| Crystal | Symmetry | Case | Functional | Remark | Result |
|---|---|---|---|---|---|
| monoclinic MnPd2Pt8 | C2/m, #12 | - | ML-DFT-r2SCAN | - | bulk modulus B_0 236 GPa |
| Ta3ZnCo2Ni2 | Cmcm | (110) surface | ML-DFT-r2SCAN | - | E_surf 2.48 J/m2 |
| tetragonal SrRhAgGe(102) | P4/nmm, #129 | - | ML-DFT-r2SCAN | - | E_surf 0.83 J/m2 |
| orthorhombic Pd3Sc2Sb | Cmcm, #63 | - | ML-DFT-r2SCAN | - | G 34.9 GPa |
| triclinic TlGa5(BO3)6 | P-1, #2 | - | ML-DFT-HSE06 | - | predicted band gap 4.18 eV |
| Co2Ge3 | C2/c | neutral Co vacancy, Co-rich | ML-DFT-r2SCAN | - | defect formation energy 1.09 eV |
| triclinic BiAlI6 | P-1, #2 | - | ML-r2SCAN+rVV10 | - | G 5.6 GPa |
| cubic TaNi2 | Fd-3m, #227 | Ta and Ni on each other's sites, charge: 0 | ML-DFT-r2SCAN | - | total energy change on exchanging the positions of two nearby atoms 1.55 eV |
| tetragonal Ni5InZn4 | P4/mmm, #123 | - | ML-DFT-r2SCAN | - | intraband plasma frequency 5.75 eV |
| I-42m Cu2ZnGeS4(001) on P63/mmc WSe2(0001), fit 2 | - | - | ML-r2SCAN+rVV10 with HSE06 band edges | - | ΔE_v (film relative to the substrate) 0.21 eV |
| Ti2AlC on top of AlN(000-1) | - | - | ML-r2SCAN with HSE06 band edges | this method failed a lab check | Φ_Bn 0.40 eV |
| amorphous Nb69In31 oxide | - | - | ML-r2SCAN+rVV10 | a learned potential made the glass | material density 5.05 g/cm3 |
| In0.3125Ga0.6875Sb/In0.6875Al0.3125As interface, pseudomorphic on GaSb(001) | - | - | ML-HSE06+SOC | this method failed a lab check | ΔE_c (second layer relative to the first layer) -0.40 eV |
| amorphous Hf0.6Al0.4O1.54N0.17 on 3C-SiC | - | - | ML-r2SCAN with hybrid band edges | a learned potential made the glass; this method failed a lab check | conduction band offset (insulator minus the semiconductor) 2.27 eV |
| cubic MgRh2Pt(110) | Fm-3m, #225 | - | ML-RPBE | - | ΔE_C (RPBE) 1.39 eV |
| triclinic Tl4Al2SiSe2S5 | P-1, #2 | - | ML-DFT-r2SCAN | - | bulk modulus B_0 16.6 GPa |